{"formula": "PdGeTe3", "sg": "P-421m", "xc": "ML-r2SCAN+rVV10", "formation energy per atom [eV/atom]": -0.16}
{"formula": "Zr₅Ta₈Zn₃Si₂Ge", "sg": "P4/nmm", "case": "neutral vacant Ge site, under germanium-rich conditions", "xc": "ML-r²SCAN", "defect formation enthalpy ΔHf [eV]": 3.76}
{"formula": "Pd₂HfO₆", "sg": "C2/m", "case": "at T = 300 K", "xc": "ML-r²SCAN", "lattice thermal conductivity κl in the absence of isotopic disorder [W/(m·K)]": 36}
{"formula": "CoRuIn₂", "sg": "P4/mmm", "xc": "ML-r²SCAN", "shear modulus μ [GPa]": 76}